Machine-learning estimates, not calculations

hexagonal BaAg5(11-21) deposited on hexagonal Ti(10-10) by estimated r2SCAN+rVV10 -> work per unit area to separate the interface into two free surfaces 2.38 J m-2
fcc Pd(110) deposited on tetragonal Ti2N(111) by estimated r2SCAN+rVV10 -> work per unit area to separate the interface into two free surfaces 4.81 J m-2
Fm-3m Au(110) on Fm-3m Al(110) by estimated r2SCAN+rVV10 -> work per unit area to separate the interface into two free surfaces 3.25 J m-2
monoclinic Ta6S(001) deposited on orthorhombic Ca2Ga2O5(010) by estimated r2SCAN+rVV10 (remark: this method failed a lab check: work of separation) -> work per unit area to separate the interface into two free surfaces 2.76 J m-2
trigonal Zr5Te6(10-10) deposited on tetragonal Bi2O2Te(112) by estimated r2SCAN+rVV10 (remark: this method failed a lab check: work of separation) -> work per unit area to separate the interface into two free surfaces 0.91 J m-2
hexagonal BaAg5(0001) deposited on cubic LuPd(100) by estimated r2SCAN+rVV10 -> work per unit area to separate the interface into two free surfaces 2.38 J m-2
cubic ScPd3(100) deposited on wurtz-kesterite Ag2ZnSiS4(010) by estimated r2SCAN+rVV10 (remark: this method failed a lab check: work of separation) -> work per unit area to separate the interface into two free surfaces 1.66 J m-2
tetragonal Ir3Si(001) deposited on CsCl-type HoHg(100) by estimated r2SCAN+rVV10 -> work per unit area to separate the interface into two free surfaces 4.7 J m-2
cubic SrPd2(100) deposited on cubic Li2Te(111) by estimated r2SCAN+rVV10 (remark: this method failed a lab check: work of separation) -> work per unit area to separate the interface into two free surfaces 1.03 J m-2
bcc W(100) deposited on cubic SnTe(100) by estimated r2SCAN+rVV10 (remark: this method failed a lab check: work of separation) -> work per unit area to separate the interface into two free surfaces 3 J m-2
I41/amd WB(001) on P-43m Cu3NbSe4(110) by estimated r2SCAN+rVV10 (remark: this method failed a lab check: work of separation) -> work per unit area to separate the interface into two free surfaces 1.11 J m-2
Fm-3m Al(111) on Fd-3m ScNi2(110) by estimated r2SCAN+rVV10 -> work per unit area to separate the interface into two free surfaces 3.81 J m-2